According to ML-PBEsol, BaAl₃ (Cmcm, No. 63) has a shear modulus of 30.7 GPa. At the ML-r2SCAN level, Cr16Cd15TcS16Se16 (P1) shows a shear modulus of 19.9 GPa.